# Surrogate-model predictions for known or invented materials (not calculations)

[ML-DFT (r2SCAN)] TiCoPtAl intermetallic (I-4m2): Poisson's ratio = 0.301
[ML-DFT (r2SCAN)] AgCaMoAl intermetallic (Amm2): Poisson's ratio = 0.306
[ML-DFT (r2SCAN)] WBe22 intermetallic (Fd-3m): Poisson's ratio = 0.100
[ML-DFT (r2SCAN)] LaNb4Si (lanthanum niobium silicide) (P-6m2): Poisson's ratio = 0.344
[ML-r²SCAN+rVV10] Mo6 O3 S3 Sc1 (P-6): Poisson's ratio = 0.295
[ML-DFT (r2SCAN)] YRhAs (yttrium rhodium arsenide) (P63/mmc): Poisson's ratio = 0.356
[ML-DFT (r2SCAN)] O4 P1 Pb1 Tl1 (C222): Poisson's ratio = 0.312
[ML-DFT (r2SCAN)] Ti3Mo2Rh intermetallic (P4/mmm): Poisson's ratio = 0.407
[ML-DFT (r2SCAN)] Ca10Mg3Ta2Sn3Ge2 (P4/mmm): Poisson's ratio = 0.221
[ML-DFT (r2SCAN)] Ca2PtCu intermetallic (Amm2): Poisson's ratio = 0.283
[ML-DFT (r2SCAN)] LiEuLuS3 (lithium europium lutetium sulfide) (C2/m): Poisson's ratio = 0.228
[ML-DFT (r2SCAN)] La6CuAg5 intermetallic (Cmmm): Poisson's ratio = 0.351
[ML-DFT (r2SCAN)] VNiIn2 intermetallic (P4/mmm): Poisson's ratio = 0.280
[ML-DFT (r2SCAN)] Ba4CeSn2 (R-3m): Poisson's ratio = 0.250
[ML-DFT (r2SCAN)] Ni9Sn2Al intermetallic (P4/mmm): Poisson's ratio = 0.292
[ML-DFT (r2SCAN)] Ca2Al12Ga7 intermetallic (P-3): Poisson's ratio = 0.341
[ML-DFT (r2SCAN)] Y3GaP3 (Imm2): Poisson's ratio = 0.232
[ML-DFT (r2SCAN)] Sc4RuRh2 intermetallic (R-3m): Poisson's ratio = 0.349
[ML-DFT (r2SCAN)] Sr3La3Si4 (strontium lanthanum silicide) (Amm2): Poisson's ratio = 0.220
[ML-DFT (r2SCAN)] La2MnIr4Si3 (P-4m2): Poisson's ratio = 0.332
[ML-DFT (r2SCAN)] Ba2Zn3CaSn4 (P-4m2): Poisson's ratio = 0.256
[ML-DFT (r2SCAN)] Mn5Al9Fe5Ru4 intermetallic (P-4m2): Poisson's ratio = 0.276
[ML-r²SCAN+rVV10] SrC2O2P2H6I2 (P-1): Poisson's ratio = 0.287
[ML-DFT (r2SCAN)] half-Heusler LiSiAl: Poisson's ratio = 0.155
[ML-DFT (r2SCAN)] Ti5NbN6 (titanium niobium nitride) (C2/m): Poisson's ratio = 0.243
[ML-r²SCAN+rVV10] BaNa2S2 (barium sodium sulfide) (I41/amd): Poisson's ratio = 0.271
[ML-DFT (r2SCAN)] GaNbMoO7 (gallium niobium molybdenum oxide) (R3): Poisson's ratio = 0.265
[ML-DFT (r2SCAN)] In11 Ir1 Pd3 Pr2 Zr1 (F-43m): Poisson's ratio = 0.306
[ML-DFT (r2SCAN)] LaPd6Si3 (lanthanum palladium silicide) (P63mc): Poisson's ratio = 0.367
[ML-DFT (r2SCAN)] NiCuP (Pmn21): Poisson's ratio = 0.358
[ML-DFT (r2SCAN)] Sc4HfC5 (scandium hafnium carbide) (Immm): Poisson's ratio = 0.215
[ML-DFT (r2SCAN)] DyHg3 (P63/mmc): Poisson's ratio = 0.382